Estimated by a model fitted to DFT

At the ML-predicted HSE06 hybrid DFT level, the N-vacancy pair (N_O–Va_Hf) in monoclinic HfO2 (No. 14) shows an association energy (neutral pair from neutral constituents, positive if bound) of 4.17 eV.
At the ML-estimated HSE06 hybrid DFT level, the Be-Li pair (Be_Si–Li_C) in 4H-SiC shows an association energy (Fermi level in the middle of the gap, positive if bound) of 2.08 eV.
At the surrogate HSE06 hybrid DFT level, the Ga-Si pair (Ga_P–Si_In) in InP shows an association energy (Ga_P (q = -2) + Si_In (q = +1) → (Ga_P–Si_In) (q = -1), positive if bound) of 1 eV.
According to ML-estimated HSE06 hybrid DFT, C_i migration in AlN (+4 charge state) has a migration barrier of 2.04 eV.
According to ML-estimated HSE06 hybrid DFT, B on Si's site next to Hf on Si's site in alpha-quartz SiO2 (P3221) has an association energy (B_Si (q = -1) + Hf_Si (q = 0) → (B_Si–Hf_Si) (q = -1), positive if bound) of 0.31 eV.
At the ML-HSE06 hybrid DFT level, the Fe-H pair (Fe_i–H_i) in Ge shows an association energy (Fe_i (q = +1) + H_i (q = -1) → (Fe_i–H_i) (q = 0), positive if bound) of 1.2 eV.
According to ML-predicted HSE06 hybrid DFT, C on O's site next to Se on O's site in α-Al2O3 (R-3c) has an association energy (Fermi level at the valence band maximum, positive if bound) of -2.36 eV.
According to ML-predicted r2SCAN meta-GGA, Zr-vacancy-assisted migration of Zr-site Zn in monoclinic ZrO2 (-6 charge state) has a migration barrier of 2.26 eV.
According to ML-HSE06 hybrid DFT, the C-Mn pair (C_La–Mn_La) in hexagonal La2O3 (No. 164) has an association energy (C_La (q = +1) + Mn_La (q = +2) → (C_La–Mn_La) (q = +3), positive if bound) of 0.8 eV.
At the ML-predicted HSE06 hybrid DFT level, Ni_i migration in rutile TiO2 (+1 charge state) shows a migration barrier of 0.43 eV.
According to ML-predicted HSE06 hybrid DFT, the H-Mn pair (H_i–Mn_i) in Si has an association energy (H_i (q = 0) + Mn_i (q = +1) → (H_i–Mn_i) (q = +1), positive if bound) of 1.93 eV.
According to estimated HSE06 hybrid DFT, the Na-Na pair (Na_Si–Na_i) in hafnon (HfSiO4) (remark: shallow levels aren't counted) has a (-/2-) level relative to the valence band maximum of 2.23 eV.
At the surrogate HSE06 hybrid DFT level, the Na-P pair (Na_W–P_S) in 2H-WS2 (No. 194) shows an association energy (neutral pair from neutral constituents, positive if bound) of 1.23 eV.
According to ML-HSE06 hybrid DFT, the Re-Si pair (Re_Ga–Si_Ga) in monoclinic Ga2O3 has an association energy (Re_Ga (q = +2) + Si_Ga (q = +1) → (Re_Ga–Si_Ga) (q = +3), positive if bound) of -0.6 eV.
According to ML-predicted HSE06 hybrid DFT, a K dopant on a Zn site adjacent to a Na dopant on a Zn site in monoclinic InGaZnO4 (P2/m) (ordered mixed crystal) (remark: shallow levels aren't counted) has a (0/-) level's depth below the conduction band minimum of 2.01 eV.
At the ML-estimated HSE06 hybrid DFT level, the Ga-Be pair (Ga_Zn–Be_i) in ZnO shows an association energy (neutral pair from neutral constituents, positive if bound) of -0.72 eV.